Properties predicted by machine learning (not simulated directly)

Calculations on Mo in dilute solid solution in hafnium metal in P6₃/mmc with ML-r²SCAN yield a dissolution energy from the elemental solute of 1.16 eV.
With ML-r²SCAN, we obtain for W in dilute solid solution in face-centered cubic palladium a dissolution energy from the elemental solute of -0.84 eV.
With ML-r²SCAN, we obtain for Cr in dilute solid solution in gold in Fm3̄m a dissolution energy from the elemental solute of -0.25 eV.
With ML-r²SCAN, we obtain for Ba in dilute solid solution in alpha-aluminium a dissolution energy from the elemental solute of 3.25 eV.
Calculations on Fe in dilute solid solution in elemental bismuth in R3̄m with ML-r²SCAN+rVV10 yield a dissolution energy from the elemental solute of 2.13 eV.
Calculations on Cu in dilute solid solution in fcc metallic rhodium with ML-r²SCAN yield a dissolution energy from the elemental solute of 0.30 eV.
With ML-r²SCAN, we obtain for W in dilute solid solution in zirconium in Im3̄m a dissolution energy from the elemental solute of 1.18 eV.
With ML-r²SCAN, we obtain for W in dilute solid solution in elemental tin in I4₁/amd a dissolution energy from the elemental solute of 3.08 eV.